Estimates for ideal, clean interfaces

| crystal | method | remark | work of separation [J/m²] |
|---|---|---|---|
| P21/m Pt6Si5(001) on P63/mmc Tl(10-11) | ML-predicted r2SCAN+rVV10 | - | 1.9 |
| C2/c Cu6Sn5(001) on Pnma TaVO5(100) | ML-predicted r2SCAN+rVV10 | this method failed a lab check: work of separation | 0.6 |